# Values estimated by a neural network for materials that may not exist (not first-principles results)

| compound | symmetry | theory | RPBE adsorption energy of H [eV] |
|---|---|---|---|
| SnCdCu2Te2Se2(010) | Fmm2 | ML-RPBE | 0.5 |